Estimated by a model fitted to DFT

We ran ML-estimated r²SCAN+rVV10 on a C2/m Nb$_2$Se(001)/P6$_3$/mmc Nb$_4$AlC$_3$(0001) stack and found that its work of separation (WoS) is 2.61 J/m2. When a P6/mmm NbB$_2$(10$\bar{1}$1)/R$\bar{3}$m RbSmSe$_2$(10$\bar{1}$4) stack is calculated with ML-estimated r²SCAN+rVV10 (remark: this method failed a lab check: work of separation), the work of separation (WoS) is 0.93 J/m2. When an I4/mcm Mo$_5$Ge$_3$(101)/P6$_3$mc AlN(11$\bar{2}$0) stack is calculated with ML-estimated r²SCAN+rVV10 (remark: this method failed a lab check: work of separation), the work of separation (WoS) is 2.38 J/m2. We ran ML-estimated r²SCAN+rVV10 on an I4/mmm ZrH$_2$(112)/Fd$\bar{3}$m Ge(110) stack (remark: this method failed a lab check: work of separation) and found that its work of separation (WoS) is 2.08 J/m2. When a Fddd TiSi$_2$(010)/I4/m Ta$_4$N$_5$(100) stack is calculated with ML-estimated r²SCAN+rVV10, the work of separation (WoS) is 2.69 J/m2. We ran ML-estimated r²SCAN+rVV10 on a Fm$\bar{3}$m Xe(110)/Pbca PdSe$_2$(001) stack and found that its work of separation (WoS) is 0.18 J/m2. We ran ML-estimated r²SCAN+rVV10 on a Fm$\bar{3}$m Cu(100)/Pnma LaBO$_3$(101) stack (remark: this method failed a lab check: work of separation) and found that its work of separation (WoS) is 0.89 J/m2. We ran ML-estimated r²SCAN+rVV10 on a Fm$\bar{3}$m Th(111)/Pm$\bar{3}$m CoAl(110) stack and found that its work of separation (WoS) is 3.26 J/m2. When a P4$_2$/ncm AuBr(001)/F$\bar{4}$3m GaP(110) stack is calculated with ML-estimated r²SCAN+rVV10, the work of separation (WoS) is 0.19 J/m2. When a Pnma SrSnO$_3$(010)/Fm$\bar{3}$m Cs$_2$TeBr$_6$(100) stack is calculated with ML-estimated r²SCAN+rVV10, the work of separation (WoS) is 0.28 J/m2. We ran ML-estimated r²SCAN+rVV10 on a P2/c ScNbO$_4$(110)/P$\bar{4}$m2 InGaSb$_2$(112) [zincblende (110)] stack and found that its work of separation (WoS) is 0.4 J/m2. When an Im$\bar{3}$m Cs(111)/Im$\bar{3}$m Cr(111) stack is calculated with ML-estimated r²SCAN+rVV10, the work of separation (WoS) is 0.63 J/m2. When an I4/mmm TiH$_2$(101)/I$\bar{4}$ Zr$_3$Te(100) stack is calculated with ML-estimated r²SCAN+rVV10, the work of separation (WoS) is 2 J/m2. When an Au(111) coating on wurtzite-structured BeO(10$\bar{1}$0) is calculated with ML-estimated r²SCAN+rVV10 (remark: this method failed a lab check: a work of adhesion's change between two substrates), the interfacial cleavage energy is 0.58 J/m2. When a Pm$\bar{3}$m CuAu$_3$(100)/P2$_1$/m HfTe$_3$(001) stack is calculated with ML-estimated r²SCAN+rVV10, the work of separation (WoS) is 1.19 J/m2. We ran ML-estimated r²SCAN+rVV10 on a Fm$\bar{3}$m LaH$_2$(111)/P4$_2$/nmc Nb$_4$O$_5$(101) stack and found that its work of separation (WoS) is 2.13 J/m2. We ran ML-estimated r²SCAN+rVV10 on an I$\bar{4}$ Zr$_3$Te(100)/I4mm Pb$_2$ZrTiO$_6$(110) [perovskite (100)] stack (remark: this method failed a lab check: work of separation) and found that its work of separation (WoS) is 2.54 J/m2. We ran ML-estimated r²SCAN+rVV10 on an I4/mmm Pr$_2$O$_2$Te(103)/R$\bar{3}$m RbTmS$_2$(10$\bar{1}$4) stack and found that its work of separation (WoS) is 1.16 J/m2. We ran ML-estimated r²SCAN+rVV10 on a P$\bar{6}$m2 TaN(10$\bar{1}$1)/P6$_3$/mmc Al$_5$C$_3$N(0001) stack (remark: this method failed a lab check: work of separation) and found that its work of separation (WoS) is 1.94 J/m2. When a Pm$\bar{3}$n Cr$_3$Si(110)/P6$_3$/mmc Ti$_2$InN(10$\bar{1}$0) stack is calculated with ML-estimated r²SCAN+rVV10, the work of separation (WoS) is 3.5 J/m2. We ran ML-estimated r²SCAN+rVV10 on Fm-3m ScSb(100) on I-42m Cu2CdGeTe4(110) (remark: this method failed a lab check: work of separation) and found that its work of separation (WoS) is 0.66 J/m2. When Pt(111) on Ta2Si(112) (CuAl2 structure) is calculated with ML-estimated r²SCAN+rVV10 (remark: this method has passed no lab check, and failed one on pairs that react), the interfacial cleavage energy is 4.86 J/m2. When a Fm$\bar{3}$m YB$_{12}$(110)/Fm$\bar{3}$m Li$_2$Se(110) stack is calculated with ML-estimated r²SCAN+rVV10 (remark: this method failed a lab check: work of separation), the work of separation (WoS) is 1.29 J/m2. When a P6/mmm CoSn(10$\bar{1}$0)/I4/mmm CaO$_2$(001) stack is calculated with ML-estimated r²SCAN+rVV10 (remark: this method failed a lab check: work of separation), the work of separation (WoS) is 2.62 J/m2. When Cmcm Sr3Sn2O7(100) on F-43m BeTe(100) is calculated with ML-estimated r²SCAN+rVV10, the work of separation (WoS) is 1.71 J/m2. We ran ML-estimated r²SCAN+rVV10 on a Fm$\bar{3}$m ScSb(100)/P6$_3$/mmc Ti$_3$Al(0001) stack and found that its work of separation (WoS) is 2.44 J/m2. We ran ML-estimated r²SCAN+rVV10 on a Cmc2$_1$ WP$_2$(010)/R$\bar{3}$m PdCoO$_2$(01$\bar{1}$2) stack and found that its work of separation (WoS) is 1.29 J/m2. We ran ML-estimated r²SCAN+rVV10 on a Fd$\bar{3}$m YRh$_2$(100)/Fd$\bar{3}$m YIr$_2$(100) stack and found that its work of separation (WoS) is 5.02 J/m2. We ran ML-estimated r²SCAN+rVV10 on a P6$_3$/mmc Ti$_2$InN(0001)/Fm$\bar{3}$m NbC(100) stack and found that its work of separation (WoS) is 4.05 J/m2. When a Pm$\bar{3}$m CuAu$_3$(100)/P$\bar{4}$3m Cu$_3$NbSe$_4$(100) stack is calculated with ML-estimated r²SCAN+rVV10 (remark: this method failed a lab check: work of separation), the work of separation (WoS) is 1.37 J/m2. We ran ML-estimated r²SCAN+rVV10 on an I4/mcm Ta$_2$Ni(101)/Cmc2$_1$ K$_2$Se$_3$(110) stack (remark: this method failed a lab check: work of separation) and found that its work of separation (WoS) is 2.78 J/m2. When a P3$_1$21 GaAsO$_4$(0001)/Fm$\bar{3}$m Rb$_2$Se(111) stack is calculated with ML-estimated r²SCAN+rVV10, the work of separation (WoS) is 1.18 J/m2.